Estimates for ideal, clean interfaces

| Crystal | Functional | Work of separation [J/m²] |
|---|---|---|
| 4H silicon carbide (10-10)/rhombohedral Ba2BiSbO6(0001) interface | ML-estimated r2SCAN+rVV10 | 2.06 |
| cubic cesium tellurium bromide (100)/PbFCl-type neodymium oxychloride (001) interface | ML-estimated r2SCAN+rVV10 | 0.21 |